Values estimated by a neural network for possibly hypothetical materials (not first-principles results):

[ML-DFT (r2SCAN)] non-crystalline gallium-germanium-selenium (16 at.% Ga, 21 at.% Ge and 63 at.% Se) (remark: a learned potential made the glass): static relative permittivity = 10.7
[ML-r²SCAN+rVV10 with HSE06 band edges] P42/nmc HfO2(001) on F-43m BeSe(110): valence band offset ΔE_v (positive if lower in BeSe) = -3.40 eV
[an ML model of the study of adsorption in HSE06 (starting from r²SCAN's structures)] ThOsSi3 in I4mm, (104) surface: E_ad of H using HSE06 = -0.75 eV
[ML-r²SCAN+rVV10] amorphous In31Ni36Nb21H12 at 2.643 g/cm³ (remark: a learned potential made the glass): Young's modulus of elasticity = 129 GPa
[ML-r²SCAN on a learned potential's paths] La2Cu in P63/mmc, La migration by the interstitial mechanism, path: the easiest: migration energy = 0.17 eV
[ML-r²SCAN with HSE06 band edges] ScGa3N4 in Cm, Sc vacancy (remark: further charges may be stable): charge-state transition level (-/0) referenced to the VBM = 1.90 eV
[ML-DFT (r2SCAN)] amorphous SiO2/HfO2 with an oxide layer of 50% Dy and 50% Pa (remark: a learned potential made the glass; this method failed a lab check; the HfO2 is largely crystalline): ΔV_th = -0.183 V
[ML-r²SCAN+rVV10] AsBa₆OP₂ in P2₁/c: bulk modulus B = 34.7 GPa